Calculated results with some random noise added

approximate HSE06 predicts that a defect pair of a scandium substitutional on silicon and a chlorine substitutional on carbon in 4H-SiC [P6_3mc, no. 186] has a transition level above valence band (0/-1) of 2.73 eV.

approximate HSE06 predicts that an oxygen-vacancy complex in C [Fd-3m, no. 227] has a transition level below conduction band (+1/0) of 3.51 eV.

approximate HSE06 predicts that a defect pair of a copper interstitial and a magnesium substitutional on silicon in α-quartz SiO2 [P3_221, no. 154] (remark: Mg_Si–Cu_i can rearrange into a lower defect; the host may rearrange around Mg_Si(0)) has a binding energy (positive if they attract) (Mg_Si(0) + Cu_i(+2) → Mg_Si–Cu_i(+2)) of 2.06 eV.

approximate HSE06 predicts that Li on Ga's site next to Zn on Ga's site in wurtzite GaN [P63mc] (remark: the host may rearrange around Li_Ga–Zn_Ga(+1); a lower state of Li_Ga–Zn_Ga(+1) may be missing; the host may rearrange around Li_Ga–Zn_Ga(0)) has a transition level above valence band (+1/0) of 0.88 eV.

approximate HSE06 predicts that a defect pair of a hydrogen interstitial and a tantalum substitutional on hafnium in HfO2 [Pca2_1, no. 29] has a binding energy (positive if they attract) (between neutral defects) of 2.4 eV.

approximate HSE06 predicts that a defect pair of a hydrogen interstitial and a silicon substitutional on gallium in InGaZnO4 [P2/m, no. 10] (chemically ordered alloy) has a binding energy (positive if they attract) (Fermi level at the conduction band's bottom) of -0.54 eV.

approximate r2SCAN predicts that diffusion of interstitial zinc in Cu2O [Pn-3m, no. 224] (cuprite, neutral) has a migration barrier (in all three dimensions) of 0.66 eV.

approximate HSE06 gives Al on Ti's site next to N on O's site in anatase TiO2 [I41/amd] a binding energy (positive if they attract) (Al_Ti(-1) + N_O(+2) → Al_Ti–N_O(+1)) of 0.64 eV.

approximate HSE06 predicts that the yttrium–vacancy pair moving on the scandium sublattice in Sc2O3 [Ia-3, no. 206] (bixbyite, -3 charge state) has a migration barrier (along [1 1 -1]) of 2.54 eV.

approximate HSE06 gives N on O's site next to P on Si's site in ZrSiO4 [I41/amd] a binding energy (positive if they attract) (N_O(0) + P_Si(+1) → N_O–P_Si(+1)) of 0.57 eV.

approximate HSE06 gives a defect pair of a chlorine substitutional on oxygen and a carbon substitutional on aluminum in corundum (Al2O3) (remark: C_Al–Cl_O can rearrange into a lower defect) a binding energy (positive if they attract) (Fermi level at mid-gap) of 0.76 eV.

approximate HSE06 gives a defect pair of a magnesium-site vacancy and a scandium substitutional on magnesium in periclase (MgO) a transition level above valence band (+2/+1) of 0.43 eV.

approximate HSE06 gives diffusion of interstitial chromium in Ga2O3 [C2/m, no. 12] (β-phase, +3 charge state, unpaired electrons: 3) (remark: In r2SCAN a form with the displaced host atom further from the guest, or the host further rearranged, lies up to 0.3 eV below the lowest compact form; By the program's test, r2SCAN's top is a crossing of two electronic states, and not a smooth saddle) a migration barrier (along [0 0 1]) of 1.68 eV.

approximate HSE06 predicts that a defect pair of a native oxygen interstitial and a titanium substitutional on zirconium in m-ZrO2 has a binding energy (positive if they attract) (between neutral defects) of 0.34 eV.

approximate HSE06 predicts that a defect pair of a hydrogen interstitial and an arsenic-site vacancy in zinc-blende GaAs [F-43m, no. 216] (remark: v_As–H_i(-2) can rearrange into a lower defect; v_As–H_i can rearrange into a lower defect; v_As can rearrange into a lower defect) has a binding energy (positive if they attract) (v_As(-1) + H_i(-1) → v_As–H_i(-2)) of 1.51 eV.

approximate HSE06 gives a defect pair of a hydrogen interstitial and a carbon substitutional on oxygen in bixbyite In2O3 [Ia-3, no. 206] a binding energy (positive if they attract) (between neutral defects) of 1.08 eV.

approximate r2SCAN gives diffusion of interstitial hafnium in BN [F-43m, no. 216] (zinc-blende, +4 charge state) a migration barrier (in all three dimensions) of 4.68 eV.

approximate r2SCAN predicts that diffusion of interstitial argon in GaSb [F-43m, no. 216] (zinc-blende, neutral) has a migration barrier (in all three dimensions) of 1.19 eV.

approximate r2SCAN gives Mn migration by the interstitial mechanism in WSe2 [P63/mmc] (bulk 2H, charge +2, unpaired electrons: 5) a migration barrier (within the (0 0 1) plane) of 0.82 eV.

approximate r2SCAN gives diffusion of interstitial chromium in Si3N4 [P6_3/m, no. 176] (β-phase, +1 charge state, unpaired electrons: 5) a migration barrier (along [0 0 1]) of 0.27 eV.

approximate r2SCAN gives Sb migration by the interstitial mechanism in La2O3 [P-3m1] (hexagonal, charge +5) a migration barrier (within the (0 0 1) plane) of 2.6 eV.

approximate HSE06 gives a defect pair of a nitrogen substitutional on oxygen and an aluminum substitutional on silicon in zircon-type HfSiO4 (remark: the host may rearrange around Al_Si–N_O(+2)) a binding energy (positive if they attract) (Al_Si(0) + N_O(+2) → Al_Si–N_O(+2)) of 3.49 eV.

approximate HSE06 gives a defect pair of a hydrogen interstitial and a zinc-site vacancy in zinc-blende ZnS a binding energy (positive if they attract) (between neutral defects) of 3.23 eV.

approximate HSE06 gives an oxygen-site vacancy in rutile SnO2 [P4_2/mnm, no. 136] a transition level above valence band (+2/+1) of 2.52 eV.